Output of a DFT surrogate (not simulated directly):

Calculations on melt-quenched amorphous 85.7ZnO·6.9In2O3·4Al2O3·3.4Ga2O3 with ML-r2SCAN (remark: a learned potential made the glass) yield a static dielectric constant of 12.4.
Calculations on monoclinic CH4GdNaO7P2 (space group #14) with ML-r²SCAN+rVV10 yield a formation energy of -2.02 eV/atom.
With ML-r²SCAN+rVV10, we obtain for triclinic Sn4SeO3 (space group #2) a mean lattice thermal conductivity with one isotope of each element at 300 K by the Boltzmann equation in r2SCAN of 2.36 W/(m K).
Calculations on the (12-30) surface of Mn3Cr37Te40 (space group P63/m) with ML-r2SCAN yield a work function of 4.84 eV.
With ML-r²SCAN+rVV10 with HSE06 band edges, we obtain for AgCd2GaS4(100) covered by NiTe2(0001) (remark: this method failed a lab check) an electron barrier of 0.87 eV.
Calculations on SrCuAs(10-10) covered by LaTaO4(001) with ML-r²SCAN+rVV10 with HSE06 band edges yield a valence offset (film less substrate) of -4.24 eV.
Calculations on a film of Re(0001) on CeO2(110) (fluorite structure) with ML-r²SCAN+rVV10 (remark: this method failed a lab check) yield a work of separation of 1.93 J/m².
Calculations on migration of the Li vacancy in tetragonal Li6CaGe2Sb2S13 (space group #121) (ion charge: 1, path: the easiest) with ML-r²SCAN on a learned potential's paths yield a migration barrier of 0.51 eV.